ML estimates (not simulated directly).

At the ML-r²SCAN level, hexagonal BaSr2Si2Fe3 (#194) shows a B/G ratio of 1.88.
At the ML-r²SCAN level, tetragonal Zr3AlSr (#107) shows a perceptual lightness L* of 78.0.
At the ML-r2SCAN+rVV10 shifted to the HSE06 gap level, triclinic SeAsP (#1) shows a maximum theoretical PV efficiency for a 0.5-micrometer-thick absorber (direct absorption only) of 18.9 %.
According to ML-r2SCAN with spin–orbit coupling, LiInAs2O7 (C2) has a spin-orbit-induced spin splitting in the valence band of 0.09 meV.
At the ML-r²SCAN level, ErCu4Al8 (C2/m) shows a lowest plasmon excitation energy of 16.1 eV.
According to ML-r2SCAN+rVV10 and r2SCAN, BaSr2MgSe4 (P2/m) has a hole polaron coupling constant (Froehlich alpha) of 2.63.
According to ML-r²SCAN, tetragonal Nb2MgSi2 (#129) has an RMS Fermi velocity of 3.64 ×10⁵ m/s.
At the ML-r²SCAN level, orthorhombic Ca2SiSb (#31) shows a R at λ = 633 nm of 37.3 %.
At the ML-r²SCAN level, cubic Sn16Ni16Zr15Sb (#218) shows a compressional wave velocity of 5.34 km/s.
At the ML-r²SCAN level, monoclinic Bi3Gd3Ca2TeO13 (#12) shows a cohesive energy of 5.20 eV atom⁻¹.
According to ML-r2SCAN+rVV10 and r2SCAN, tetragonal Ba4Sb2O (#139) has a total infrared intensity of 3128 km/mol.
At the ML-r2SCAN with spin–orbit coupling level, monoclinic AsAlSe2 (#12) shows a spin-splitting parameter α of the conduction band of 0.0000 eV Å.
At the ML-r2SCAN with spin–orbit coupling level, Ba8Ge2Sb5PbBr7 (I-4) shows a conduction-electron spin splitting of 0.8 meV.
According to ML-r²SCAN, cubic InZr (#225) has an RMS Fermi velocity of 5.75 ×10⁵ m/s.
At the ML-r2SCAN+rVV10 level, hexagonal PuCeH2Br4 (#187) shows a cohesive energy E_c including the spin-orbit interaction of 3.89 eV atom⁻¹.
At the ML-HSE level, tetragonal HgBe3HfO6 (#99) shows an optical index n of 2.01.
At the ML-r²SCAN level, NbMg2 (P6/mmm) shows a R at λ = 633 nm of 62.3 %.
According to ML-r²SCAN, tetragonal MgTi3Ta2 (#123) has a daylight transmittance of a 10 nm film of 25.2 %.
According to ML-r2SCAN+rVV10 shifted to the HSE06 gap, monoclinic Te6H4ClCu2N5 (#9) has a predicted onset–gap separation (E_onset − E_gap) of 0.157 eV.
At the ML-r²SCAN level, hexagonal RhWP2 (#194) shows an imaginary part of the interband dielectric function at 1.25 eV of 17.3.
At the ML-r²SCAN level, La10Ge2B3Pt2Rh9 (R3m) shows a N(E_F) of 0.448 per eV per atom.
According to ML-r²SCAN, hexagonal V9Ti3Hf5Ca (#194) has an avg. Im ε_inter for λ from 800 to 2500 nm of 46.9.
According to ML-r²SCAN, tetragonal Ga3Ir4Ca2Ge (#115) has an imaginary part of the interband dielectric function at 1.25 eV of 28.3.
At the ML-r²SCAN level, TaNiAl (Imma) shows a current spin polarization of 4 %.